* Ac2NI3(40-1) [#12]: ML-r²SCAN+rVV10 ionization energy 5.35 eV
* Ta2Pd3Se8(110) [#55]: ML-r2SCAN meta-GGA ionization energy 5.43 eV